These calculated values have been blurred a little, so none is exact.

If approximate HSE06 is used for the phosphorus-silicon pair (P_Si–Si_N) in β-Si₃N₄ (remark: some electrons of P_Si–Si_N(-3) may be the host's own; some electrons of P_Si–Si_N(-4) may be the host's own; P_Si–Si_N(-4) may not be converged; P_Si–Si_N can rearrange into a lower defect; the host may rearrange around P_Si–Si_N(-4)), the resulting transition level below conduction band (-3/-4) is about 0.55 eV.
In the approximate HSE06 description of substitutional N on Ge or Si sites at the Ge/Si₀.₂₅Ge₀.₇₅(001) interface (sheet concentration of 1.59×10¹⁴ atoms/cm²) (remark: another sort of site lies lower; the alloy is an ordered stand-in), the segregation energy (from the interior of Si0.25Ge0.75) is about 0.05 eV.
For the binding energy (positive if they attract) (between neutral defects) for Sr on Zr's site next to Ti on Zr's site in monoclinic ZrO2 (P21/c) (remark: the host may rearrange around Sr_Zr–Ti_Zr(0); the host may rearrange around Sr_Zr(0)), the approximate HSE06 value is about 1.1 eV.
The approximate r2SCAN+rVV10 with HSE06 band edges number for the conduction offset (film less substrate) of P-1 Mg2V2O7(001) on C2/m Lu2Si2O7(110) is about -2.4 eV.
The approximate r2SCAN with hybrid band edges prediction for the hole barrier of an a-Ti₀.₆Si₀.₄O₂/GaN stack (remark: a learned potential made the glass) is about 0.83 eV.
Evaluating the work of separation for P63/mmc Ta2GaC(0001) on R-3m Bi(0001) with approximate r2SCAN+rVV10 gives about 1.62 J/m².
The approximate HSE06 functional places the energy relative to the main interface site (in place of N, in the fourth atomic layer of GaN) for AlN on (0001) GaN with Sb substitution for N at the interface (sheet concentration of 2.85×10¹⁴ atoms/cm²) at 0.0 eV.
The approximate HSE06+SOC value of the hole barrier from the first layer into the second for the junction between In₀.₂₅Al₀.₇₅As₀.₉₃₇₅P₀.₀₆₂₅ and Al₀.₁₈₇₅Ga₀.₈₁₂₅As₀.₈₁₂₅P₀.₁₈₇₅ grown on GaAs(001) is about -0.16 eV.
At the approximate r²SCAN level, the upper bound on the migration barrier (within the (0 0 1) plane) for interstitial manganese diffusion in InGaZnO₄ (P2/m, ordered crystalline, +3 charge state, unpaired electrons: 4) (remark: In r2SCAN a form with the displaced host atom further from the guest, or the host further rearranged, lies up to 0.1 eV below the lowest compact form) is about 1.50 eV.
